SiGe(110) (F-43m)/SiC2N4(110) (Pn-3m) | ML-r2SCAN+rVV10 with HSE06 band edges | VBM of the film relative to the substrate: 2.5 eV
P-3m1 MgBr2(0001) on P21/c Ca3WO6(001) | ML-r2SCAN+rVV10 with HSE06 band edges | VBM of the film relative to the substrate: -1.5 eV
La2Zr2O7(110) (Fd-3m)/BaZrO3(110) (Pm-3m) | ML-r2SCAN+rVV10 with HSE06 band edges | VBM of the film relative to the substrate: 0.0 eV
CaZn2As2(0001) (P-3m1)/P(010) (Cmce) | ML-r2SCAN+rVV10 with HSE06 band edges | VBM of the film relative to the substrate: 0.2 eV
I4/mmm Ba2ZrS4(001) on P-3m1 HfS2(0001) | ML-r2SCAN+rVV10 with HSE06 band edges | VBM of the film relative to the substrate: 1.2 eV
Fd-3m La2Hf2O7(110) on R-3m Bi2Se3(0001) | ML-r2SCAN+rVV10 with HSE06 band edges | VBM of the film relative to the substrate: -0.9 eV
MgO(100) (Fm-3m)/CaMg2Sb2(0001) (P-3m1) | ML-r2SCAN+rVV10 with HSE06 band edges | VBM of the film relative to the substrate: -3.6 eV
PbS(100) (Fm-3m)/Lu2O3(100) (Ia-3) | ML-r2SCAN+rVV10 with HSE06 band edges | VBM of the film relative to the substrate: 2.8 eV
Fm-3m CaF2(111) on Fm-3m MgO(100), fit 2 | ML-r2SCAN+rVV10 with HSE06 band edges | VBM of the film relative to the substrate: -3.6 eV
TiO2(101) (P4_2/mnm)/ScN(100) (Fm-3m) | ML-r2SCAN+rVV10 with HSE06 band edges | VBM of the film relative to the substrate: -2.1 eV
F-43m ThNiSn(100) on P63/mmc MoS2(0001) | ML-r2SCAN+rVV10 with HSE06 band edges | VBM of the film relative to the substrate: 0.7 eV
TlSbTe2(0001) (R-3m)/BaSnO3(100) (Pm-3m) | ML-r2SCAN+rVV10 with HSE06 band edges | VBM of the film relative to the substrate: 2.5 eV